# A fitted model's guesses for known or invented materials (not first-principles results)

ML-r²SCAN run on NiY3Si3 (Imm2) finished: formation energy = -0.85 eV per atom
ML-r2SCAN+rVV10 with HSE06 band edges run on HgCdTe2(001) [zincblende (100)] with a Ga2AsP(001) [zincblende (100)] overlayer finished: valence offset (film less substrate) = 0.33 eV
ML-r2SCAN+rVV10 with HSE06 band edges run on Sm3Au3Bi4 (I-43d), Zr on Sm's site (remark: further charges may be stable; 4f levels left out) finished: transition level above valence band (+1/0) = 0.75 eV
ML-r2SCAN+U run on RhGaNdO6 (P42nm) finished: plasma frequency = 0.38 eV
ML-r²SCAN run on largely disordered BePt/amorphous HfO2, with 7 O/nm² at the interface (remark: a learned potential made the glass; this method failed a lab check) finished: effective work function = 4.79 eV
ML-RPBE run on AuNi15Zn7NbTa4 (201) (Cmm2) finished: adsorption energy of N by RPBE = -0.86 eV
ML-r²SCAN run on Mg2Dy4C (010) (Cmmm) finished: work function = 3.35 eV
ML-r2SCAN+rVV10 run on Y2C(0001) on a BAs(110) substrate (remark: this method failed a lab check) finished: work of separation = 2.60 J/m²
ML-r²SCAN run on Nd8Ga3 (P-1), (001) surface finished: surface energy = 0.93 J/m²
ML-r2SCAN+rVV10 run on amorphous Hf54Al38Ti8 oxide (remark: a learned potential made the glass) finished: Young's modulus = 151 GPa
ML-HSE run on amorphous Si49Al42La9 oxide (remark: a learned potential made the glass) finished: predicted gap with tail states = 5.60 eV
ML-r²SCAN run on Os2TbSi2 (103) (I4/mmm) finished: work function = 4.39 eV
ML-r2SCAN+rVV10 with HSE06 band edges run on RbCaF3(100) with a Ta2O5(110) overlayer finished: valence offset (film less substrate) = 2.63 eV
an ML model of a dielectric-dependent hybrid + SOC run on SrGe0.75Hf0.25O3/Pb0.5Sr0.5TiO3, (001) orientation, at the in-plane lattice constant of Sr0.5Pb0.5TiO3 (remark: this method failed a lab check) finished: hole barrier from the first layer into the second = -1.09 eV
ML-r²SCAN run on Rh2TiHf3 (P4mm) finished: plasma frequency = 3.80 eV
ML-r2SCAN+U run on URbO3 (Pm-3m), Rb and U on each other's sites, charge: 0 finished: energy to exchange two nearby atoms = 4.86 eV
ML-r2SCAN+U+rVV10 run on Re2W2S13 (C2) finished: predicted band gap = 1.63 eV
ML-r2SCAN+rVV10 run on C8H14FeN4O6 (P21) finished: hole mass = 23.2 m_e
ML-r²SCAN run on Au2V2TaC2 (P63/mmc) finished: predicted band gap = 0.00 eV
ML-r2SCAN+rVV10 run on IrCuTe4 (001) (P21/c) finished: work function = 4.80 eV
ML-r2SCAN+rVV10 run on Cd(0001)/Si-terminated X1 oxyorthosilicate-structured La2SiO5(010) (remark: this method failed a lab check) finished: work of separation = 0.53 J/m²
ML-HSE run on Li3Na3PoSe2 (P4/nmm) finished: predicted band gap = 2.50 eV
ML-r2SCAN+rVV10 with HSE06 band edges run on Sc2O3(110) with a MgBr2(0001) overlayer finished: valence offset (film less substrate) = -1.50 eV
ML-r²SCAN run on NbAlN2 (112) (I41/amd) finished: work function = 3.52 eV
ML-r2SCAN+rVV10 run on monolayer GeS on HfTe2 finished: unrelaxed work of separation = 0.27 J/m²
ML-r²SCAN run on Nb16CrInSi9BiC8 (Pm) finished: predicted band gap = 0.00 eV
ML-r²SCAN run on Lu3TaO7 (P-1) finished: bulk modulus = 173 GPa
an ML model of a dielectric-dependent hybrid + SOC run on SrSn0.25Zr0.75O3/SrZrO3, (001) orientation, at the in-plane lattice constant of KTa0.75Nb0.25O3 (remark: this method failed a lab check) finished: hole barrier from the first layer into the second = -0.08 eV
ML-r²SCAN run on Co5Sc4Sb (R-3m) finished: shear modulus = 75 GPa
ML-r2SCAN+rVV10 run on Hf–Ti–Si–O glass (18 at.% Hf, 12 at.% Ti, 3.3 at.% Si and 66.7 at.% O) (remark: a learned potential made the glass) finished: Young's modulus = 130 GPa
ML-r²SCAN run on Ba24MnCu5Ge3Au12 (I-4m2) finished: plasma frequency = 1.37 eV
ML-r2SCAN+rVV10 on a learned potential's paths run on As2Se3 (P21212), interstitial Se (Se_i) diffusion, path: the easiest finished: migration barrier = 0.47 eV